README: all listed values are machine-learned estimates of what the stated method would give and should not be cited as calculations or measurements. Some random noise has been added.

The segregation energy (dopant energy at the best interface site minus that inside the semiconductor) obtained with surrogate r2SCAN meta-GGA for a substitutional phosphorus atom placed at the Os-on-SiGe(001) interface (remark: an idealized interface) is -1.3 eV.
We consider beryllium occupying one Ge site at the buried interface of V-covered Ge(110) (remark: an idealized interface), for which the surrogate r2SCAN meta-GGA interfacial segregation energy is -0.9 eV.
For Ag in an interstitial position paired with a vanadium substitutional on Al in aluminum nitride, the pairing energy for neutral defects (positive if bound) expected from surrogate HSE06 hybrid DFT is about 1.1 eV.
Note that the surrogate r2SCAN meta-GGA segregation energy (energy change on moving the dopant from inside the semiconductor to its most stable interface site) for substitutional antimony in the interfacial region of ZrGe (FeB type)/SiGe(001) (remark: an idealized interface) is about -1.30 eV.
Method: surrogate r²SCAN+rVV10; property: relaxed film-substrate work of separation; structure: an overlayer of Ni(111) on RuO2(110) with manganese at a dose of 1.1e15 cm^-2 at the buried interface (remark: this method has passed no lab check, and failed one on pairs that react); value: 4.3 J/m2.
Evaluating the binding energy for neutral defects (positive if bound) for a substitutional Bi atom adjacent to a Ru interstitial defect in germanium (Ge) with surrogate HSE06 hybrid DFT gives 0.6 eV.
Q: What is the surrogate r2SCAN meta-GGA interface segregation energy (lowest-energy interface site minus semiconductor bulk site) for one gold atom in an interstitial position at the interface between V3Rh and Ge(111) (remark: an idealized interface)? A: -3.4 eV.
The surrogate r2SCAN meta-GGA data give the energy of segregation (dopant at the optimal interface site minus dopant in the semiconductor) for substitutional antimony on the Si site at the Ti2Cu3/Si(110) interface (remark: an idealized interface) as about -0.90 eV.
The short answer is that the surrogate HSE06 hybrid DFT E_b (neutral pair from neutral constituents, positive if bound) for a palladium interstitial neighboring arsenic replacing selenium in zinc blende ZnSe is 2.29 eV.
In the case of a single Zn2PV defect in diamond-cubic Ge (Fd-3m) (remark: all defects neutral), the total vacancy-dopant binding energy from surrogate HSE06 hybrid DFT is about 3.70 eV.
Evaluating the work of separation for Zn(0001) deposited over 5.4 atoms/nm² of manganese on YF3(010) (remark: this method failed a lab check: a work of adhesion's change between two substrates) with surrogate r²SCAN+rVV10 gives about 0.2 J/m2.
Next is Ta at an interstitial site adjacent to Te on a lattice site in Si, where surrogate HSE06 hybrid DFT puts the binding energy (positive if they attract) (between neutral defects) at 0.69 eV.
We consider a defect pair of a Mg substitutional and a Nb substitutional in Ge, for which the surrogate HSE06 hybrid DFT Eb for neutral defects (isolated defects minus complex) is 1.5 eV.
The short answer is that the surrogate HSE06 hybrid DFT binding energy (positive if they attract) (between neutral defects) for a complex of a niobium interstitial and a hafnium interstitial in zinc blende ZnS is 2.5 eV.
In the surrogate HSE06 hybrid DFT description of interstitial F next to interstitial vanadium in rutile GeO2 (P42/mnm), the binding energy E$_{b}$ (positive means attraction) for neutral pair from neutral constituents is about 4.34 eV.
